Machine-learning estimates for known or invented materials (not first-principles results)

compound; method; remark; result
melt-quenched amorphous scandium germanium oxide (Ge/(Sc+Ge) = 0.48); ML-r²SCAN; a learned potential made the glass; predicted electronic band gap taking tail states into account 3.86 eV
melt-quenched amorphous Te-Se-Sb-S (32 at.% Se, 5 at.% Sb and 3 at.% S, balance Te); ML-r²SCAN+D3; a learned potential made the glass; predicted band gap Eg excluding band-tail states 0.95 eV